Surrogate-model predictions

{"formula": "rhombohedral BaGeF6 (01-12) deposited on layered hexagonal MgMoN2 (10-12)", "xc": "surrogate r2SCAN+rVV10", "work per unit area to separate the interface into two free surfaces [J m-2]": 0.8}